Surrogate-model predictions

Formula	Method	Remark	Result
HfS2(0001) covered by Au(110)	surrogate r2SCAN+rVV10	this method failed a lab check: work of separation	work of interfacial separation 0.7 J m⁻²
Ca4Bi2O(001) covered by ZnGa2S4(100)	surrogate r2SCAN+rVV10	-	work of interfacial separation 0.44 J m⁻²
P6/mmm SrPd5(0001) on R-3m Ba2PCl(0001)	surrogate r2SCAN+rVV10	this method failed a lab check: work of separation	work of interfacial separation 0.81 J m⁻²
V3B4(001) covered by YSi(010)	surrogate r2SCAN+rVV10	-	work of interfacial separation 2.54 J m⁻²
Be(0001) on Mo2B(101) (CuAl2 structure)	surrogate r2SCAN+rVV10	this method has passed no lab check, and failed one on pairs that react	work of separation (WoS) 4.22 J m⁻²
Fm-3m Ni(110) on Fm-3m YH2(111)	surrogate r2SCAN+rVV10	-	work of interfacial separation 2.76 J m⁻²
PaAs2(001) covered by FeB(210)	surrogate r2SCAN+rVV10	-	work of interfacial separation 2.12 J m⁻²
BaSnO3(110) covered by SrS(100)	surrogate r2SCAN+rVV10	-	work of interfacial separation 0.75 J m⁻²
AgGaTe2(110) covered by LuMg(111)	surrogate r2SCAN+rVV10	this method failed a lab check: work of separation	work of interfacial separation 2.42 J m⁻²
Co2MnGe(110) covered by Zr5Te6(10-11)	surrogate r2SCAN+rVV10	-	work of interfacial separation 1.69 J m⁻²
Pnma Pt2Ge3(100) on P63/mmc Lu(10-11)	surrogate r2SCAN+rVV10	-	work of interfacial separation 4.1 J m⁻²
LaCuOS(101) covered by Bi(01-15)	surrogate r2SCAN+rVV10	this method failed a lab check: work of separation	work of interfacial separation 0.49 J m⁻²
cubic C(110) covered by SnF3(110)	surrogate r2SCAN+rVV10	-	work of interfacial separation 0.97 J m⁻²
Zn(0001) covered by CoSi(100)	surrogate r2SCAN+rVV10	-	work of interfacial separation 2.23 J m⁻²
NaRhO2(0001) covered by Ti3SiC2(0001)	surrogate r2SCAN+rVV10	this method failed a lab check: work of separation	work of interfacial separation 1.19 J m⁻²
Ta3N5(110) covered by NbB2(11-20)	surrogate r2SCAN+rVV10	this method failed a lab check: work of separation	work of interfacial separation 2.64 J m⁻²
NiCl2(0001) covered by CaTi2O4(010)	surrogate r2SCAN+rVV10	this method failed a lab check: work of separation	work of interfacial separation 0.43 J m⁻²
MgF2(110) covered by Fe2B(211)	surrogate r2SCAN+rVV10	this method failed a lab check: work of separation	work of interfacial separation 0.86 J m⁻²
Ca2Pt3O8(0001) covered by Zr(0001)	surrogate r2SCAN+rVV10	this method failed a lab check: work of separation	work of interfacial separation 7.03 J m⁻²
Li(110) on BeO(10−10) (wurtzite structure)	surrogate r2SCAN+rVV10	this method failed a lab check: a work of adhesion's change between two substrates	work of separation (WoS) 0.65 J m⁻²
I4/mmm Y2BiO2(101) on Cmc21 Ge2ON2(110)	surrogate r2SCAN+rVV10	this method failed a lab check: work of separation	work of interfacial separation 2.01 J m⁻²
BiOI(001) covered by Ni3Sn4(100)	surrogate r2SCAN+rVV10	this method failed a lab check: work of separation	work of interfacial separation 0.84 J m⁻²
MgTe(10-10) covered by TaSi2(10-11)	surrogate r2SCAN+rVV10	this method failed a lab check: work of separation	work of interfacial separation 0.99 J m⁻²
CaCrO4(100) covered by ThNi2(10-10)	surrogate r2SCAN+rVV10	this method failed a lab check: work of separation	work of interfacial separation 2.66 J m⁻²
AuSn(0001) covered by SrTl(111)	surrogate r2SCAN+rVV10	-	work of interfacial separation 2.24 J m⁻²
InGaN2(010) [wurtzite (10-10)] covered by BaPdS2(010)	surrogate r2SCAN+rVV10	-	work of interfacial separation 1.6 J m⁻²
Pd2Ge(10-10) covered by RuAl(110)	surrogate r2SCAN+rVV10	-	work of interfacial separation 3.59 J m⁻²
RuAl(110) covered by Co2MnSn(111)	surrogate r2SCAN+rVV10	-	work of interfacial separation 4.23 J m⁻²
BaTe(100) covered by BaSiF6(10-10)	surrogate r2SCAN+rVV10	-	work of interfacial separation 0.37 J m⁻²
TaN(10-11) [P-62m] covered by Ra(110)	surrogate r2SCAN+rVV10	-	work of interfacial separation 1.48 J m⁻²
R-3m HgIn(01-12) on P4/mmm K2PtCl4(001)	surrogate r2SCAN+rVV10	this method failed a lab check: work of separation	work of interfacial separation 0.27 J m⁻²
ZnSnP2(100) covered by ZnGeAs2(100)	surrogate r2SCAN+rVV10	-	work of interfacial separation 1.16 J m⁻²